Estimates, from a fitted model

For each compound: ML-estimated band-gap energy [eV]; ML-estimated bulk modulus [GPa]; ML-estimated heat of formation [eV atom⁻¹]
Zn0.99Mg0.01Se, 2.71 63 -0.9
CsSc5SiS8Se2, 1.83 56 -1.9
NaEr2BrCl6, 5.99 21.6 -2.4
RbKSnS3, 2.84 17.0 -1.1
Mg2MoSeO7, 4.56 50.0 -2.2
GaP0.9Sb0.1, 1.95 83 -0.47
O0.92Bi0.08, 2.22 13.6 0.01
Tl8SnSe6 (space group Pmn21), 0.89 21.5 -0.39
Pr0.92La0.08AsS, 1.01 83 -1.8
Ca3Nd(PO4)3, 7.07 101 -3.3
Ba5(Al2S5)2, 3.86 41.3 -2.0
K0.2Li0.8CrO2, 3.08 149 -2.4
LiBa0.75Zn0.25N (space group F-43m), 1.58 59 -0.58
K4PbSe3, 1.91 17.3 -1.1
ZnCu2SnSe2.4S1.6, 1.19 65 -0.53
Sr1.9Ba0.1TiSnO6 (space group #14), 3.23 157 -3.0
Ga1.49P0.51Te0.03, 1.16 61 -0.24
Al0.88Ga0.12P, 2.47 88 -0.76
Cd8TeO7, 1.49 108 -1.2
Sr0.92Ca0.08O, 5.66 94 -3.1
Sr2Sb2S7 (space group Imma), 2.04 32.6 -1.0
Ga1.6Sb0.4Se0.15, 0.79 50 -0.14
Rb2CoSe2, 2.06 21.5 -1.0
AsPb2IO7, 3.65 51 -1.1
TaPtN3, 1.11 204 -0.27
Sb0.02In0.98SeI, 2.24 17.5 -0.60
LaMn0.92Ca0.08O3, 1.29 135 -3.0
Sc4C2.85N0.15, 0.89 130 -0.78
Ge1.2Mn0.8Bi2Se5 (space group #164), 0.59 43.3 -0.41
As0.3KO6Ta0.7Te, 3.53 73 -2.0
H6PtBr6O20, 2.65 21.2 -0.25
Ba3La3Cu6O13.98N0.02, 1.79 111 -2.2